Output of a DFT surrogate for materials that may not exist (not simulated directly).

ML-r2SCAN+rVV10 with HSE06 band edges run on NaErS2 (0001)/RbTbS2 (0001) stack (remark: 4f levels left out) finished: conduction-band edge of NaErS2 above that of RbTbS2 = -0.09 eV